# Estimates from a network trained on simulations for real and hypothetical materials (not first-principles results)

When the tetragonal Hf3Tc2Tl(001) surface in P4/mmm is calculated with ML-RPBE, the DFT-RPBE adsorption energy E_ads of C is 0.7 eV. When NaAcOSe in P4/nmm is calculated with ML-r2SCAN meta-GGA, the compression modulus is 51 GPa. We ran ML-r2SCAN+rVV10 on Ni (001) on top of V-terminated V3Si (001) (remark: this method failed a lab check) and found that its W_sep is 4.9 J/m2. We ran ML-r2SCAN+U on Na2Co3(V2O7)2 in P-1 and found that its m_h* is 9 m_e.